Estimated by a model fitted to DFT

ML-estimated r2SCAN+rVV10 predicts that Fm-3m Rh(110) on Pa-3 CuS2(100) has a work of separation of 2.83 J/m².

ML-estimated r2SCAN+rVV10 predicts that rock-salt InTe(100) grown on ε-Cu15Si4(100) has a work of separation of 1.3 J/m².